Surrogate-model predictions

[ML-predicted HSE06] α-Al2O3 in R-3c, complex of a copper interstitial defect and a tantalum dopant on an aluminum site: association energy (energy cost of separating the pair) for Fermi level at the valence band maximum = -1.97 eV
[ML-predicted HSE06] GaAs, complex of a manganese dopant on a gallium site and a barium dopant on a gallium site: association energy (energy cost of separating the pair) for Fermi level at the valence band maximum = 0.31 eV
[ML-estimated HSE06] rutile SnO2, complex of a scandium dopant on a tin site and a calcium dopant on a tin site: association energy (energy cost of separating the pair) for neutral defects = 1.28 eV
[surrogate HSE06] C in Fd-3m, Al on C's site next to Sb on C's site (remark: shallow levels aren't counted): (1+/2+) double donor level below the conduction band = 3.82 eV
[ML-predicted HSE06] zircon-type HfSiO4, complex of a zirconium dopant on a hafnium site and a cadmium dopant on a silicon site: association energy (energy cost of separating the pair) for (Cd_Si-Zr_Hf)′′ from Cd_Si′′ + Zr_Hf^{×} = 0.18 eV
[ML-predicted HSE06] molybdenite (MoS2) in P63/mmc, complex of a tellurium dopant on a sulfur site and an indium dopant on a molybdenum site: association energy (energy cost of separating the pair) for (In_Mo-Te_S)^{×} from In_Mo′ + Te_S^{×} + h⁺ = 0.28 eV
[ML-HSE06] alpha-quartz SiO2 in P3221, complex of a native oxygen interstitial and a carbon dopant on an oxygen site: association energy (energy cost of separating the pair) for Fermi level at the conduction band minimum = -2.24 eV
[ML-estimated HSE06] HfZrO4 in Pc, Y on Hf's site next to interstitial Co, an ordered alloy: association energy (energy cost of separating the pair) for (Y_Hf-Co_i)^{••} from Y_Hf′ + Co_i^{•••} = 0.67 eV